Estimates, from a fitted model

For each compound: ML-estimated Young's modulus [GPa]; ML-estimated volume modulus [GPa]
SiTiAl 210, 117
TaVCr₂O₈ 210, 127
MgCu [Pm3̄m] 80, 69
Ti₀.₀₅₁Zr₀.₁₁₉Ta₀.₇₉V₀.₀₄C 500, 312
Ga₂CuO₄ 190, 181
MgV₂Ga₂ 170, 110
Ti₀.₅₄Ta₀.₃₈V₀.₀₈Si₀.₀₄C₀.₉₆ [Fm3̄m] 470, 268
CuNiGe 140, 145
Ta₅GeB₂ 390, 252
Zr₃SiC₂ [P6₃/mmc] 300, 174
Ti₀.₉₈Ir₀.₀₂C₀.₉₁ 460, 243
Pt0.85Te0.15 [Fm-3m] 110, 227
Ta₀.₉₈Ti₀.₉₈V₀.₀₃₄Hf₀.₀₀₆C₂ 517, 290
ZrTi₃Si₂WC₃ 320, 185
Cl₂Zr₃ 80, 61
Mo₀.₉₉S₀.₀₁O₃ 90, 49.3
NbCrMo 200, 238
KTiC₂ 77, 53
RhC₂ 250, 238
LiIr2Si2 200, 179
Ta₀.₉Si₀.₁ [P6₃/mmc] 240, 206
Nb₇Si₆ 300, 198
Ti₂P₈B₉N [Fm3̄m] 260, 139
Y₃Ta 70, 54